## Bi₆O₈S (space group R3̄, rhombohedral)
ML-r²SCAN shifted to the HSE06 gap results
predicted onset above band gap: 0.26 eV

## Au₅Cu₆Mn (space group Immm, orthorhombic)
ML-r²SCAN results
size of the spin polarisation at Fermi level: 1 %

## Ca2MgPd2 (space group C2/c)
ML-r²SCAN results
reflectance (450 nm): 48 %

## RhFr₄O₇ (space group C2/m, monoclinic)
ML-r²SCAN results
bulk over shear modulus: 2.5